Surrogate-model predictions

Compound; Case; Theory; Remark; +2/+1 ionization level above the VBM [eV]
polar orthorhombic HfO2; first-neighbour pair formed by the Ti-on-Hf substitution and a single Sn atom replacing Hf; ML-predicted HSE06; shallow levels aren't counted; 0.43